ZnₓCd₁₋ₓSe (x = 0.4375)/In₀.₂₅Al₀.₁₈₇₅Ga₀.₅₆₂₅Sb, coherently strained to (110)-oriented GaSb by ML-HSE06 + spin-orbit coupling (remark: this method failed a lab check) → electron barrier from the first layer into the second 0.79 eV